Crystal	Theory	ε_∞
double perovskite Ca2FeReO6	ML-hybrid DFT (HSE06)	7.0